Values estimated by a neural network for materials that may not exist

Na3GaMo2O7F4 (R-3m) was studied in ML-DFT-r2SCAN, where its static k value equals 8.0.
Within ML-DD-RSH-CAM, Tc$_{\mathrm{Li}}$ in triclinic Li$_{2}$CuAsS$_{4}$ (P-1, No. 2) (remark: further charges may be stable) is found to have a (0/-1) charge transition level above the VBM of 2.75 eV.
Within ML-DFT-r2SCAN, rhombohedral Li$_{7}$N$_{2}$I (R3m, No. 160) is found to have a hole effective mass of 5.0 m0.
Within an ML model of a dielectric-dependent hybrid with spin–orbit coupling, the β-(Al$_{0.125}$Ga$_{0.875}$)$_{2}$O$_{3}$/β-Ga$_{2}$O$_{3}$ heterojunction on β-Al$_{0.25}$In$_{0.25}$Ga$_{1.5}$O$_{3}$(010) (remark: this method failed a lab check) is found to have a ΔE$_{v}$ (β-Al$_{0.25}$Ga$_{1.75}$O$_{3}$ relative to β-Ga$_{2}$O$_{3}$) of 0.03 eV.
the SeO$_{2}$ bilayer was studied in ML-r²SCAN+rVV10 (remark: this method failed a lab check), where its W$_{sep}$ equals 0.340 J/m^2.
the monolayer WSSe (S side down)/Sn (100) interface was studied in ML-r²SCAN+rVV10 with HSE06 band edges (remark: this method failed a lab check), where its electron barrier height equals 0.49 eV.
Within ML-DFT-r2SCAN, monoclinic Al$_{2}$Zn$_{5}$CuSn$_{5}$IrAu$_{2}$ (P2$_{1}$/m, No. 11) is found to have a Drude plasma energy ħΩ_p of 4.82 eV.
monoclinic Li$_{4}$SnAuF$_{11}$ (C2/m, No. 12) was studied in ML-DFT-r2SCAN, where its modulus of elasticity in shear equals 19.2 GPa.
GaAs0.8125P0.1875/Ge on Si(001) was studied in ML-HSE06 with spin–orbit coupling (remark: this method failed a lab check), where its ΔE$_{v}$ (GaAs$_{0.8125}$P$_{0.1875}$ relative to Ge) equals -0.69 eV.
Within ML-r²SCAN+rVV10, monoclinic In$_{2}$Al$_{4}$AsP$_{5}$ (Cm, No. 8) is found to have a modulus of elasticity in shear of 43.8 GPa.
trigonal Na$_{3}$Sn$_{2}$GeP$_{3}$ (P3m1, No. 156) was studied in ML-DFT-HSE06, where its ion-clamped dielectric constant equals 9.2.
Within ML-r²SCAN+rVV10, Si$_{0.425}$C$_{0.575}$:H glass (27 at.% H, 2.115 g/cm3) (remark: a learned potential made the glass) is found to have a formation energy per atom (E$_{form}$) of 0.10 eV per atom.
a-SiO$_{2}$/(Th,La)O$_{x}$/a-HfO$_{2}$ (Th:La = 75:25 in the interlayer) was studied in ML-DFT-r2SCAN (remark: a learned potential made the glass; this method failed a lab check; the HfO2 is largely crystalline), where its ΔV$_{th}$ equals -0.457 V.
The (130) surface of BaLaLiTe3 (Cmcm) (from the bulk band edges) was studied in ML-r²SCAN+rVV10, where its ionization potential equals 4.65 eV.
a Hf$_{0.7}$Ga$_{0.3}$O$_{1.35}$N$_{0.34}$/InAlAs$_{2}$ gate stack was studied in ML-r²SCAN with hybrid band edges (remark: a learned potential made the glass; this method failed a lab check), where its CBO (Hf$_{0.7}$Ga$_{0.3}$O$_{1.35}$N$_{0.34}$ minus InAlAs$_{2}$) equals 1.28 eV.
Within ML-RPBE, the triclinic Zn$_{2}$CdHgBiP (1 1 -1) surface (P1, No. 1) is found to have a surface energy γ of 0.19 J/m^2.
Within ML-HSE06 with spin–orbit coupling, the GaN/Mg$_{0.1875}$Cd$_{0.25}$Zn$_{0.5625}$O heterojunction on In$_{0.375}$Ga$_{0.625}$N(0001) (remark: this method failed a lab check) is found to have a ΔE$_{c}$ (Mg$_{0.1875}$Cd$_{0.25}$Zn$_{0.5625}$O relative to GaN) of -0.48 eV.
non-crystalline Ca–Mg–Ta (49 at.% Ca, 39 at.% Mg and 12 at.% Ta) was studied in ML-DFT-r2SCAN (remark: a learned potential made the glass), where its formation energy per atom (E$_{form}$) equals 0.14 eV per atom.
Within ML-DFT-r2SCAN, rhombohedral FeNi$_{6}$ (R-3, No. 148) is found to have a Drude plasma energy ħΩ_p of 6.32 eV.
monoclinic BeGa$_{2}$Si$_{2}$Se$_{5}$ (Pc, No. 7) was studied in ML-r²SCANh, where its ion-clamped dielectric constant equals 7.14.
tetragonal InB$_{3}$P$_{4}$ (I-42m, No. 121) was studied in ML-DFT-r2SCAN (remark: without LO-TO splitting), where its highest-frequency Γ mode without LO–TO splitting equals 738 cm-1.
Within ML-DFT-r2SCAN, Sc2TiO5 (Pnma) is found to have a mean κ$_{lat}$ at room temperature with no phonon–isotope scattering (r2SCAN phonon BTE) of 4.6 W/m·K.
the tetragonal YCu$_{2}$As$_{2}$ (1 0 2) surface (P4/nmm, No. 129) was studied in ML-DFT-r2SCAN, where its work function equals 4.07 eV.
the GaAsSb (81.25% Sb)/Al$_{0.6875}$Ga$_{0.3125}$As$_{0.5}$Sb$_{0.5}$ heterojunction on GaSb(110) was studied in ML-HSE06 with spin–orbit coupling (remark: this method failed a lab check), where its ΔE$_{c}$ (Al$_{0.6875}$Ga$_{0.3125}$As$_{0.5}$Sb$_{0.5}$ relative to GaAs$_{0.1875}$Sb$_{0.8125}$) equals 0.37 eV.
Within ML-DFT-HSE06, Mg on Cu's site in CuGa2AsS2 (I-4m2) (remark: further charges may be stable) is found to have a (+1/0) charge transition level above the VBM of 1.13 eV.
Within ML-HSEsol, Mg3PTe3S (R3m) (remark: without LO-TO splitting) is found to have a highest-frequency Γ mode without LO–TO splitting of 423 cm-1.
Within an ML model of the study of adsorption in HSE06+D4 (starting from r²SCAN's structures), the monoclinic Mg$_{4}$Ta$_{6}$Mo$_{6}$Cu$_{2}$Sb$_{9}$ (1 0 -1) surface (C2/m, No. 12) is found to have an O adsorption energy (HSE06+D4) of -1.39 eV.
Ag5Au6Zn (Cmmm) was studied in ML-DFT-r2SCAN, where its heat of formation equals -0.09 eV per atom.
Within ML-DFT-r2SCAN, VAuTeSe3 (P21/m) is found to have a compression modulus of 26.6 GPa.
Within ML-DFT-r2SCAN, Ga and Sc on each other's sites in ScGa7O12 (P-1) (charge: 0) is found to have a close anti-site pair energy of 0.13 eV.
monoclinic NiCu$_{3}$Ag$_{2}$ (C2/m, No. 12) was studied in ML-DFT-r2SCAN, where its heat of formation equals 0.11 eV per atom.
orthorhombic RhCrF$_{6}$ (Pbam, No. 55) was studied in ML-DFT-HSE06, where its ion-clamped dielectric constant equals 3.04.